Estimates only: a machine-learned model predicted what each named method would give, and no value below is a calculation or measurement. Some random noise has been added.

The estimated HSE06 number for the defect-pair binding energy of N on a host lattice site and the Pd-on-Si substitution in adjacent positions in the silicon lattice (remark: all defects neutral) is about 2.1 eV.
For silicon containing one Au atom in an interstitial position attached to the dopant-decorated vacancy SV (remark: all defects neutral), the estimated HSE06 interstitial trapping energy is 5.12 eV.
Within estimated HSE06, the total cluster binding energy for the dopant-decorated vacancy NSb3V in silicon (remark: all defects neutral) comes to 7.39 eV.
The stepwise interstitial binding energy for a dopant-vacancy complex of composition Se2V in silicon with S at an interstitial site attached (remark: all defects neutral), according to estimated HSE06, is 4.1 eV.
For the neutral complex binding energy for the Ni_i defect in the first coordination shell of Ti at a site normally held by Ge in germanium, the estimated HSE06 value is about 1.9 eV.
